# Properties predicted by machine learning for real and hypothetical materials (not simulated directly)

Crystal	Symmetry	Functional	Remark	Predicted band gap [eV]
ordered In2.5Ga0.5PdSe5	I4mm, No. 107	ML-HSE06 hybrid DFT	-	0.58
Ho3Lu7O27ScY7	Pnma, No. 62	ML-HSE06 hybrid DFT	4f levels left out	5.66
AuNaSTe	Cc, No. 9	ML-HSE06 with spin-orbit coupling	-	1.27
Cs3Rb2TlSb4Cl18	P-3m1	ML-HSE06 hybrid DFT	-	2.76
Cd2Cl3Te	P21/c, No. 14	ML-HSE06 hybrid DFT	-	2.98
Bi2MoO5	C2/m, No. 12	ML-HSE06 hybrid DFT	-	0.40
Li6Mg3S6Se12Sn7Sr2	P-1, No. 2	ML-G0W0 with spin-orbit coupling	-	1.82
InMnS4Sc	Pnma, No. 62	ML-HSE06 hybrid DFT	-	2.05
ordered Mg0.5Cd0.5Te0.25S0.75	Pmn21, No. 31	ML-HSE06 hybrid DFT	-	2.54
Al4O5Te	P1, No. 1	ML-DD-r2SCANH with spin-orbit coupling	-	4.34
As7Cs8P2Sn3	P42nm, No. 102	ML-evGW0	-	2.14
Zn16TiSi7O40	C2/c	ML-HSE06 hybrid DFT	-	4.30